Machine-learning estimates, not calculations

ML-predicted HSE06 predicts that a nearest-neighbor pair of a Cu_i interstitial and oxygen on the hafnium site in monoclinic HfO2 has a binding energy (positive if they attract) (O_Hf(0) + Cu_i(+1) → O_Hf–Cu_i(+1)) of 1.59 eV.
ML-HSE06 gives Se replacing a Si atom paired with a Li atom at an interstitial site in diamond cubic Si (Fd-3m) a binding energy (positive if they attract) (Se_Si(0) + Li_i(+1) + e⁻ → Se_Si–Li_i(0)) of 0.54 eV.